Estimated by a model fitted to DFT

Calculations on Zr$_2$Se(010)/Cu$_2$CdSiS$_4$(010) with ML-estimated r2SCAN+rVV10 (remark: this method failed a lab check: work of separation) yield a work of interfacial separation of 1.89 J m-2.

With ML-estimated r2SCAN+rVV10, we obtain for LuMg(111)/K$_2$S(111) (remark: this method failed a lab check: work of separation) a work of interfacial separation of 1.16 J m-2.

Calculations on Im-3m Cs(100) on P63mc BeO(10-10) with ML-estimated r2SCAN+rVV10 (remark: this method failed a lab check: work of separation) yield a work of interfacial separation of 0.46 J m-2.

With ML-estimated r2SCAN+rVV10, we obtain for LaZn$_5$(10$\bar{1}$0)/TiSb$_2$(101) a work of interfacial separation of 2.1 J m-2.